# Neural-network predictions for possibly hypothetical materials (not first-principles results)

Task: estimate the ML-r2SCAN+rVV10 result for K$_9$GaHg$_3$I$_{17}$ (P1).
Answer: shear elastic modulus 4.44 GPa

Q: What does ML-HSE06 + SOC give for Hg0.375Cd0.625S/Al0.125Ga0.875As0.625Sb0.375 on InP(001) (remark: this method failed a lab check)?
A: The conduction-band edge of the second layer above that of the first layer is 0.78 eV.